# Surrogate-model predictions for possibly hypothetical materials

Calculations on monoclinic Cs3P3S10Se2 (C2, No. 5) with ML-r²SCAN+rVV10 yield an average volume per atom of 30.0 Å^3/atom.